Machine-learning estimates, not calculations

According to estimated r2SCAN+rVV10, Ti3AlC(100) grown on Yb(110) has an interfacial work of separation of 1.7 J m-2.

At the estimated r2SCAN+rVV10 level, InP(110) grown on TiPtGe(100) shows an interfacial work of separation of 1.8 J m-2.

According to estimated r2SCAN+rVV10, Ta2C(01-11) grown on Ho(10-11) has an interfacial work of separation of 3.1 J m-2.

According to estimated r2SCAN+rVV10, Ti2C(100) grown on SrS2(001) (remark: this method failed a lab check: work of separation) has an interfacial work of separation of 3.4 J m-2.

At the estimated r2SCAN+rVV10 level, TiRu(110) grown on TiAlN2(001) [rock salt (100)] shows an interfacial work of separation of 3.4 J m-2.

According to estimated r2SCAN+rVV10, Nb(110) grown on VRh3(111) has an interfacial work of separation of 5 J m-2.

At the estimated r2SCAN+rVV10 level, R-3m PdCoO2(0001) on R-3m RbPrSe2(0001) (remark: this method failed a lab check: work of separation) shows an interfacial work of separation of 1.1 J m-2.

At the estimated r2SCAN+rVV10 level, I4/mmm Mn2Au(110) on R3m Sb2TeSe2(0001) (remark: this method failed a lab check: work of separation) shows an interfacial work of separation of 0.9 J m-2.